# A fitted model's guesses for possibly hypothetical materials (not calculations)

Calculations on Au2Se (P4/nmm) with ML-r2SCAN+rVV10 yield a F_vib including zero-point energy at 298 K of -71 meV/atom. Calculations on hexagonal Sn15GeB5F47 (P-6m2, #187) with ML-r2SCAN+rVV10 shifted to the HSE06 gap yield an optical anisotropy Δn in the long-wavelength limit of 0.0228.